Estimates for ideal, clean interfaces

1. YGe(001) on top of tetragonal YSi₂(001): ML-predicted r2SCAN+rVV10 work of separation 1.68 J/m²